{"compound": "indium aluminum antimonide InAl2Sb3", "space_group": "P3m1", "system": "H interstitial (H_i)", "method": "an ML model of the study of a defect (r2SCAN+rVV10, against HSE06's band edges)", "remark": "further charges may be stable", "ΔHf of the defect at EF = E_VBM + Eg/2 in its most favorable growth limit [eV]": 1.44}
{"compound": "ordered K0.75Na0.25Br", "space_group": "Cmmm", "system": "(130) surface", "method": "ML-r2SCAN+rVV10", "surface energy γ [J/m^2]": 0.23}
{"compound": "Pt3Sn(111) on BaWO4(101) (scheelite structure)", "method": "ML-r2SCAN+rVV10", "remark": "this method failed a lab check", "separation work [J/m^2]": 0.59}
{"compound": "Nb2O5-Ta2O5 glass (molar ratio 55:45)", "method": "ML-DFT (r2SCAN)", "remark": "a learned potential made the glass", "static relative permittivity": 21.8}
{"compound": "I4/mmm MoSi2(001) on P6/mmm VB2(10-12), fit 3", "method": "ML-r2SCAN+rVV10", "remark": "this method failed a lab check", "ideal work of separation (W_sep) [J/m^2]": 4.08}
{"compound": "InAlSb (In content 37.5%)/InGaSb (In content 43.75%) heterojunction (substrate: In0.75Al0.25Sb(001))", "method": "ML-HSE06 + SOC", "remark": "this method failed a lab check", "CBO (In0.4375Ga0.5625Sb − In0.375Al0.625Sb) [eV]": -0.73}
{"compound": "Co5W3", "space_group": "P4/mmm", "system": "(110) surface", "method": "ML-DFT (r2SCAN)", "workfunction [eV]": 4.90}
{"compound": "Ag3Sn on a Si(001) substrate, with In segregation", "method": "ML-r2SCAN with HSE06 band edges", "remark": "this method failed a lab check", "Schottky barrier height for electrons [eV]": 0.59}
{"compound": "K2MgH4(001) (I4/mmm) grown on Al2O3(100) (C2/m)", "method": "ML-r2SCAN+rVV10 with HSE06 band edges", "VBO (K2MgH4 − Al2O3) [eV]": 2.01}
{"compound": "sodium cadmium aluminum selenide NaCd2AlSe4", "space_group": "I-42m", "method": "ML-r2SCAN+rVV10", "electron band mass [m_0]": 0.182}
{"compound": "Cu3Cr on amorphous SiO2", "method": "ML-DFT (r2SCAN)", "remark": "a learned potential made the glass; this method failed a lab check", "gate electrode EWF [eV]": 4.07}
{"compound": "Ge31Si7Sb4Te14Se44 glass (at.%)", "method": "ML-r2SCAN+D3", "remark": "a learned potential made the glass", "ΔE_form [eV per atom]": -0.14}
{"compound": "largely disordered HfY gate on HfO2, with 4.5 interfacial O atoms per nm²", "method": "ML-DFT (r2SCAN)", "remark": "a learned potential made the glass; this method failed a lab check", "gate electrode EWF [eV]": 3.35}
{"compound": "crystalline Zr3Nb gate on ZrO2", "method": "ML-DFT (r2SCAN)", "remark": "a learned potential made the glass; this method failed a lab check", "gate electrode EWF [eV]": 3.60}
{"compound": "SrIn5Pd9Au3", "space_group": "P3m1", "method": "ML-DFT (r2SCAN)", "shear modulus [GPa]": 30.9}
{"compound": "scandium manganese oxide ScMnO3", "space_group": "Pnma", "method": "ML-r2SCAN+U and HSE06", "ε∞": 5.17}
{"compound": "CaSc", "space_group": "I422", "system": "(001) surface", "method": "ML-DFT (r2SCAN)", "workfunction [eV]": 2.82}
{"compound": "Sr8P5Br", "space_group": "I-4", "method": "ML-r2SCAN+rVV10", "incompressibility [GPa]": 40.7}
{"compound": "Rb2PdF6", "space_group": "P42/mnm", "system": "(110) surface", "method": "ML-DFT (r2SCAN)", "ionization potential (IP) [eV]": 7.61}
{"compound": "samarium copper tin sulfide Sm3CuSnS7", "space_group": "P63", "system": "at a temperature of 300 K", "method": "ML-DFT (r2SCAN)", "κL (isotopically pure) [W/(m K)]": 1.41}
{"compound": "CaSb2O6", "space_group": "P42/mnm", "method": "ML-hybrid DFT (HSE06)", "ε∞": 3.69}
{"compound": "GeIn2Te4", "space_group": "R-3m", "system": "pair of Ge_In and In_Ge antisite defects, charge: 0", "method": "ML-r2SCAN+rVV10", "site-exchange energy for two neighboring atoms [eV]": 0.19}
{"compound": "Os(0001) on Zr-ended SrZrO3(010) (orthorhombic perovskite structure)", "method": "ML-r2SCAN+rVV10", "remark": "this method failed a lab check", "separation work [J/m^2]": 1.61}
{"compound": "Pb2O3", "space_group": "P21/c", "method": "ML-DFT (r2SCAN)", "static k value": 25.2}